Surrogate-model predictions

## bixbyite In2O3 (Ia-3), Ta at a site normally held by In immediately neighbouring N occupying one O site
ML-predicted HSE06 results
binding energy with pair and constituents neutral: 1.91 eV

## α-Al2O3 (R-3c), interstitial Fe directly beside Cl occupying one O site
estimated HSE06 results
energy released by the reaction Cl_O(-1) + Fe_i(0) → Cl_O–Fe_i(-1): 0.78 eV

## zinc-blende GaP (F-43m), interstitial nitrogen beside substitutional carbon on the phosphorus sublattice
ML-HSE06 results
defect-pair binding energy for C_P(-1) + N_i(+1) → C_P–N_i(0): 1.41 eV

## quartz-type GeO2, P-on-O substitution directly beside the Ti-on-Ge substitution
ML-HSE06 results
pair binding energy (P_O(0) + Ti_Ge(0) → P_O–Ti_Ge(0)): 0.11 eV

## diamond (C), As on C's site next to interstitial N
ML-HSE06 results
binding energy of the pair in charge state +1: 0.01 eV

## InGaZnO4 (P2/m), single N interstitial directly beside the Y-on-In substitution, an ordered alloy
ML-predicted HSE06 results
charge-conserving binding energy for Y_In(0) + N_i(+2) → Y_In–N_i(+2): 0.17 eV

## silicon, Cl_i interstitial paired with a H interstitial
ML-HSE06 results
fixed-charge binding energy (q = 0): 1.72 eV

## orthorhombic Si2N2O, nearest-neighbor pair of a copper interstitial and copper substituting for silicon
surrogate HSE06 results
pair binding energy (Cu_Si(-3) + Cu_i(+1) → Cu_Si–Cu_i(-2)): 3.21 eV

## zinc-blende GaAs, B at a site normally held by Ga and one Y atom in place of a host Ga atom side by side
surrogate HSE06 results
binding energy for all-neutral constituents: 0.18 eV

## rutile SnO2 (P42/mnm), P substituting for O paired with Sr replacing a Sn atom
surrogate HSE06 results
complex binding energy for total charge +3: 4.46 eV

## zinc-blende GaSb, Ba at a Ga site next to Zn at a Ga site
ML-HSE06 results
binding energy of the pair in charge state 0: 0.11 eV

## 4H-SiC (P63mc), O occupying one Si site adjacent to Cl occupying one C site
ML-HSE06 results
Fermi-level-dependent binding energy at the conduction band's bottom: 3.95 eV

## hafnon (HfSiO4), empty Hf lattice site with a single Mo atom replacing Si as its nearest neighbour
ML-predicted HSE06 results
association energy for Mo_Si(+2) + v_Hf(-2) → Mo_Si–v_Hf(0): 2.4 eV

## zinc-blende CdTe, nearest-neighbour configuration of Be occupying one Cd site and the Br-on-Te substitution
ML-HSE06 results
binding energy with the Fermi level at mid-gap: 0.01 eV

## BN (F-43m), In occupying one B site and a single W atom replacing B side by side
ML-HSE06 results
binding energy (positive if they attract) (between neutral defects): 0.4 eV

## β-Si3N4, Be at a site normally held by Si in the first coordination shell of substitutional Zr on the Si site
ML-predicted HSE06 results
complex binding energy, Be_Si(-2) + Zr_Si(-1) → Be_Si–Zr_Si(-3): -0.83 eV

## ZB InP, Ga on In's site next to interstitial Cl
estimated HSE06 results
charge-conserving binding energy for Ga_In(0) + Cl_i(-1) → Ga_In–Cl_i(-1): 0.18 eV

## monoclinic HfO2, In in place of one Hf atom beside Cu replacing a Hf atom
ML-HSE06 results
binding energy of the -1 complex: 0.64 eV

## alpha-quartz SiO2 (P3221), one K atom in an interstitial position immediately neighbouring an extra Be atom between lattice sites
ML-HSE06 results
association energy for Be_i(+2) + K_i(+1) → Be_i–K_i(+3): -1.49 eV

## zinc-blende ZnSe, Na interstitial directly beside Zr at a site normally held by Zn
ML-estimated HSE06 results
stabilization energy of the pair in Zr_Zn(+1) + Na_i(+1) → Zr_Zn–Na_i(+2): -0.28 eV

## cubic CaF2, Be atom occupying a Ca site next to interstitial Cu
ML-predicted HSE06 results
fixed-charge binding energy for Be_Ca(0) + Cu_i(+2) → Be_Ca–Cu_i(+2): 1.13 eV

## wurtzite GaN (P63mc), interstitial Li next to interstitial Na
ML-HSE06 results
binding energy at E_F = the valence band's top: -0.29 eV

## diamond-cubic Ge (Fd-3m), In-on-Ge substitution as a nearest neighbour of I on the Ge sublattice
ML-estimated HSE06 results
energy lowering upon pairing, I_Ge(+2) + In_Ge(-1) → I_Ge–In_Ge(+1): 1.12 eV

## anatase TiO2, Te substituting for O and a vacancy left by a missing O atom on neighbouring sites
estimated HSE06 results
pair binding energy at total charge +6: -0.01 eV